ML-r²SCAN with HSE06 band edges predicts that Ga2AsP(001) contacted by ScGa3 (remark: this method failed a lab check) has an electron barrier of 0.8 eV.

ML-r²SCAN gives a dilute solid solution of indium in fcc Pt a heat of solution from its element of -1.7 eV.

ML-r²SCAN gives H-terminated diamond(001) contacted by PtSi an interface energy of 1.5 J/m².

ML-r²SCAN gives Sr3Fe on amorphous HfO2 (remark: a learned potential made the glass; this method failed a lab check) an effective work function of 3.2 eV.

ML-r²SCAN predicts that Lu2Mg2Be8Si5 (C2/m, #12) has a shear modulus of 82 GPa.

ML-r²SCAN gives GdAl34BN36 (P3m1) (temperature: 300) a mean lattice thermal conductivity with one isotope of each element at 300 K by the Boltzmann equation in r2SCAN of 85 W/(m K).

ML-r²SCAN+rVV10 gives a film of Ni(001) on VC(001) (rock salt type) (remark: this method failed a lab check) a work of separation of 3.6 J/m².

ML-HSE06 gives ScCoS3 (Pnma, #62) an electronic permittivity of 11.

ML-HSE06 + spin-orbit coupling gives In0.875Ga0.125As0.5625P0.4375/In0.625Al0.375As0.8125P0.1875 on In0.25Al0.75As(001) (remark: this method failed a lab check) an electron barrier from the first layer into the second of 0.4 eV.

ML-r²SCAN with HSE06's shift predicts that amorphous lanthanum tellurium gallium titanium oxide (Te/(La+Te+Ga+Ti) = 0.23, Ga/(La+Te+Ga+Ti) = 0.16, Ti/(La+Te+Ga+Ti) = 0.06) (remark: a learned potential made the glass; this method failed a lab check) has an estimated Tauc gap of 3.9 eV.

ML-r²SCAN gives the Ca2RuCo3 (11-20) surface (P63/mmc, #194) a work function of 3.0 eV.

ML-HSE06 + spin-orbit coupling predicts that GaAs0.75Sb0.25/In0.9375Al0.0625P on GaAs(001) (remark: this method failed a lab check) has an electron barrier from the first layer into the second of -0.1 eV.

ML-r²SCAN+rVV10 predicts that amorphous In66Sn34 oxide (remark: a learned potential made the glass) has a formation energy of -1.8 eV/atom.

ML-r²SCAN+U+rVV10 and HSE06 predicts that MnSn2Se6 (P-3m1, #164) has an electronic permittivity of 12.

ML-r²SCAN gives the Dy2MgS4 (100) surface (Fd-3m, #227) a surface energy of 0.7 J/m².

ML-r²SCAN+rVV10 with HSE06 band edges predicts that P4/mbm V3B2(100) deposited on Pmc21 InGaN2(010) [wurtzite (10-10)] (remark: this method failed a lab check) has an electron barrier of -0.2 eV.